Within ML-r2SCAN+rVV10, bilayer MgCl$_2$ (remark: this method failed a lab check) is found to have a work of adhesion of 0.17 J/m^2.
the Ge$_{0.3125}$Si$_{0.6875}$/Al$_{0.0625}$In$_{0.9375}$P interface, strained to Si$_{0.75}$Ge$_{0.25}$ (001) was studied in ML-HSE06 with spin–orbit coupling (remark: this method failed a lab check), where its CBO (second layer relative to the first layer) equals 0.1 eV.
Within ML-r2SCAN+U, LiFe(SeO$_4$)$_2$ (#12) is found to have an electron band mass of 13 m_e.
Hydrogen at an interstitial site ($\mathrm{H_{i}}$) in CuGaS$_2$ (#122) (growth conditions giving the lowest defect formation energy) was studied in ML-r2SCAN with HSE06 band edges (remark: further charges may be stable), where its formation energy for E$_F$ in the middle of the band gap equals 2.1 eV.
Within ML-r2SCAN+rVV10, P63/mmc GaS(0001) on Pnma LaBO3(100) (remark: this method failed a lab check) is found to have an interfacial work of separation of 0.3 J/m^2.
The (100) face of LaYO$_3$ (#62) was studied in ML-r2SCAN+rVV10, where its specific surface energy equals 1.3 J/m^2.
Lu$_3$BO$_3$N$_2$ (#62) was studied in ML-r²SCAN, where its ε$_{inf}$ equals 4.5.
A tin monovacancy ($\mathrm{V_{Sn}}$) in Rb$_2$SnTe$_4$ (#62) was studied in ML-DD-RSH-CAM (remark: further charges may be stable), where its charge-state transition level (1-/0) referenced to the VBM equals 1.0 eV.
The (110) face of Ca$_2$V$_2$O$_7$ (#12) was studied in ML-BEEF-vdW, on RPBE's structures, where its energy of adsorption E$_{ad}$ of sulfur at the BEEF-vdW level equals 1.1 eV.
Within ML-r²SCAN, MnSc2Se2S2 (Cm) is found to have a bulk modulus B of 66 GPa.
Within ML-r²SCAN, KAg2F6 (P4/m) is found to have an E$_{form}$ of -1.7 eV/atom.
Within ML-r2SCAN+U and HSE06, TlCdMoF$_7$ (#63) is found to have an ε$_{inf}$ of 2.6.